Output of a DFT surrogate for real and hypothetical materials.

compound; space group; system; theory; remark; result
monolayer SnO on NbN(100); -; -; ML-r2SCAN+rVV10; -; unrelaxed work of separation 1.2 J/m²
Li3PtAl; R3m; neutral Al vacancy, Al-rich; ML-r2SCAN meta-GGA; -; formation energy 1.8 eV
Ba8In8O19; #8; -; ML-r2SCANh; -; static dielectric constant 16
C6H7Sb3OSe; P-1; -; ML-r2SCAN+rVV10; -; shear modulus 7 GPa
Pd3Mg2Ag3; #62; -; ML-r2SCAN meta-GGA; -; plasma frequency 5.8 eV
Rb3Li2AuMo4O16; #122; -; ML-r2SCAN meta-GGA; without LO-TO splitting; highest zone-center phonon 970 cm⁻¹
amorphous S47Ta28Ti25 oxide; -; -; an ML model of a learned potential; -; density 4.2 g/cm³
MgZrO3; P21/c; -; ML-r2SCAN meta-GGA; -; mean lattice thermal conductivity with one isotope of each element at 300 K by the Boltzmann equation in r2SCAN 6 W/(m K)
Sb3O2Se3(0 0 1); #139; -; ML-r2SCAN+rVV10; -; surface energy 0.2 J/m²
Sb on an a-Al2O3 substrate; -; -; ML-r2SCAN meta-GGA; a learned potential made the glass; unrelaxed work of separation 0.2 J/m²
FrCsMg2Sc2Br12; #194; -; ML-r2SCAN+rVV10; -; hole mass 3.1 m_e
amorphous Co41Sn33Al26 oxide; -; -; ML-r2SCAN+rVV10; a learned potential made the glass; Young's modulus 130 GPa